Q: What does ML-BEEF-vdW, on RPBE's structures give for hexagonal PB(0001) surface (space group P6_3mc)?
A: The H adsorption energy (BEEF-vdW) is -0.65 eV.